Formula, Symmetry, Case, Method, Remark, Result
"Ga0.625In0.375As/AlP0.5As0.5 interface, coherently strained to (001)-oriented In0.375Ga0.625As", -, -, ML-HSE06 + SOC, this method failed a lab check, band offset VBM(In0.375Ga0.625As) − VBM(AlAs0.5P0.5) 0.58 eV
Pm-3m RuAl(110) on Cmc21 Al4CO4(010), -, -, ML-r²SCAN+rVV10 with HSE06 band edges, this method failed a lab check, φBn 1.98 eV
BrFOPb2, #67, -, ML-r2SCAN, -, formation enthalpy -1.66 eV atom⁻¹
CaO8Zn4, #194, -, ML-r²SCAN+U+rVV10, -, formation enthalpy -1.24 eV atom⁻¹
CdFeO11V3Zn, #1, -, ML-r²SCAN+U, -, predicted energy band gap 2.57 eV
AcLi2O6Pu, #148, -, ML-HSE06, -, predicted energy band gap 3.29 eV
Al2RhNiGa2, P-6m2, -, ML-r2SCAN, -, rigidity modulus 57 GPa
MgSnO3, R3c, interstitial H, ML-r²SCAN with HSE06 band edges, further charges may be stable, (+/0) defect level above the top of the valence band 4.08 eV
Ir4Si5(100) on top of MgS(100), -, -, ML-r²SCAN+rVV10 with HSE06 band edges, this method failed a lab check, φBn 1.33 eV
"glassy Y2O3–SiO2–Ta2O5–La2O3 (27.3 mol% Y2O3, 48.5 mol% SiO2, 15.9 mol% Ta2O5, 8.3 mol% La2O3)", -, -, ML-HSE06, a learned potential made the glass, predicted band gap Eg including band-tail states 5.29 eV
BVO, #60, "point defect Vac(O), growth conditions most conducive to defect formation", ML-r²SCAN with HSE06 band edges, further charges may be stable, defect formation energy at mid-gap -0.43 eV
"film of LaTaO4(100) on In4Te3(100), fit 2", -, -, ML-r²SCAN+rVV10 with HSE06 band edges, -, band offset VBM(LaTaO4) − VBM(In4Te3) -3.49 eV
Ca3O32Re3Sc10Sr6, #1, -, ML-HSE06, -, predicted energy band gap 1.12 eV
Ba2Cr2CuF7N7, #13, -, ML-r²SCAN+U and HSE06, -, static εr 8.4
Na3Sr3BiSb2, P-62m, -, ML-r²SCAN+rVV10, -, hole effective mass mp* 0.42 m0
(0001) Cu3MoO6 surface, #146, -, ML-r²SCAN+U, -, surface energy per unit area 0.51 J m-2
Pt3Sn(111)/BaO-terminated cubic perovskite-structured BaTiO3(001) interface, -, -, ML-r²SCAN+rVV10 with HSE06 band edges, -, φBn 1.93 eV
"KSb0.5Nb0.5O3/CaZrO3 interface, coherently strained to (001)-oriented Sr0.5Pb0.5HfO3", -, -, an ML model of a dielectric-dependent hybrid + SOC, this method failed a lab check, band offset VBM(KNb0.5Sb0.5O3) − VBM(CaZrO3) 0.21 eV
ICl3, C2/m, -, ML-r²SCAN+rVV10, -, effective mass of electrons 1.26 m0
Ba3Sc2N6, I4/mmm, (001) surface, ML-RPBE, -, ΔE_CO* (RPBE) -0.96 eV
"glassy B2O3–Na2O–Al2O3 (59 mol% B2O3, 24 mol% Na2O, 17 mol% Al2O3)", -, -, ML-r2SCAN, a learned potential made the glass, low-frequency dielectric constant 5.18
LaCOB, #8, point defect Zr(La), ML-HSE06, further charges may be stable, (+/0) defect level above the top of the valence band 5.28 eV
amorphous Sb13Si8Se67S12, -, -, ML-r²SCAN+D3, a learned potential made the glass, E_form -0.11 eV atom⁻¹
"In0.1875Al0.4375Ga0.375As/In0.5Al0.0625Ga0.4375As interface, coherently strained to (001)-oriented InAs", -, -, ML-HSE06 + SOC, this method failed a lab check, band offset VBM(In0.1875Al0.4375Ga0.375As) − VBM(In0.5Al0.0625Ga0.4375As) -0.06 eV
C5Nb4Ti, #71, -, ML-r2SCAN, -, r2SCAN plasma frequency 6.31 eV
Ca23CdSb8(GaO3)8, P3m1, (01-12) surface, ML-r2SCAN, -, surface energy per unit area 0.86 J m-2
SbI3Cl8, P-1, -, ML-r²SCAN+rVV10, -, effective mass of electrons 2.33 m0
Cr3C(001)/Mo3Ge(110) junction, -, -, ML-r²SCAN+rVV10, this method failed a lab check, work of interfacial separation 5.98 J m-2
AlN/In0.125Al0.75Ga0.125N on GaN(0001), -, -, ML-HSE06 + SOC, this method failed a lab check, band offset VBM(AlN) − VBM(In0.125Al0.75Ga0.125N) -0.14 eV
(101) Br6PdTl4 surface, #128, -, ML-r²SCAN+rVV10, -, surface energy per unit area 0.27 J m-2
glassy C73H27 (mass density 2.759 g cm⁻³), -, -, ML-r²SCAN+rVV10, a learned potential made the glass, Young's modulus E 548 GPa
Lu2Se4Sr, #62, "point defect V(Lu) (q = 0), lutetium-rich environment", ML-r2SCAN, -, ΔEf 8.12 eV